| Formula | Space group | System | Functional | Remark | Result |
|---|---|---|---|---|---|
| strontium niobium oxide Sr<sub>4</sub>Nb<sub>2</sub>O<sub>9</sub> | P-3c1 | (0001) surface | ML-r2SCAN meta-GGA | - | ionization potential 3.0 eV |
| PdRh<sub>2</sub>Ru<sub>3</sub>Sc<sub>3</sub>Se<sub>3</sub> | F-43m | - | ML-r2SCAN meta-GGA | - | plasma energy ħω_p 2.6 eV |
| rhodium arsenide Rh<sub>5</sub>As<sub>2</sub> | R-3m | paired Rh-on-As and As-on-Rh antisites, charge: 0 | ML-r2SCAN meta-GGA | - | defect formation energy E<sub>form</sub> of a closely spaced antisite pair 3.0 eV |
| cubic LaS (100) deposited on cubic Ge (100) | - | - | ML-r2SCAN+rVV10 | this method failed a lab check | work per unit area to separate the interface into two free surfaces 1.6 J m-2 |
| ReAu<sub>3</sub> intermetallic | Pmmn | (010) surface | ML-r2SCAN meta-GGA | - | E<sub>vac</sub> − E<sub>F</sub> 5.0 eV |
| Au3Pd on amorphous HfO2 | - | - | ML-r2SCAN meta-GGA | a learned potential made the glass | unrelaxed W<sub>sep</sub> 0.7 J m-2 |
| bilayer BaPSe<sub>3</sub> | - | - | ML-r2SCAN+rVV10 | this method failed a lab check | energy per unit area required to separate the layers 0.25 J m-2 |
| Ag<sub>2</sub>Ge<sub>3</sub>Li<sub>2</sub>O<sub>6</sub> | I4/m | - | ML-DD-RSH-CAM with spin-orbit coupling | - | estimated electronic band gap 2.9 eV |
| FrH<sub>3</sub>NO<sub>3</sub>P | C222 | nitrogen-on-oxygen antisite defect | ML-DD-RSH-CAM | further charges may be stable | E(1+/0) - E<sub>VBM</sub> 2.9 eV |
| rubidium thallium chloride RbTlCl<sub>6</sub> | P2/m | - | ML-r2SCAN+rVV10 | - | average electron effective mass 1.1 m_e |
| calcium molybdenum sulfide Ca<sub>2</sub>Mo<sub>3</sub>S<sub>8</sub> | P-1 | - | ML-r2SCAN+U+rVV10 | - | formation energy -1.2 eV atom⁻¹ |
| BeAl<sub>2</sub>O<sub>4</sub> (101) with a Fe (110) overlayer | - | - | ML-r2SCAN+rVV10 | this method failed a lab check | reversible work per unit area to separate the interface into two free surfaces 1.7 J m-2 |